ML estimates for possibly hypothetical materials

monoclinic MgSc₇Pt₂RhAu₄ in Cm by ML-r²SCAN → unscreened plasma energy of free electrons 3.37 eV
LuNiO(AsO4) in P-1 by ML-r²SCAN+U → vibrational free energy (50 K) 70.1 meV/atom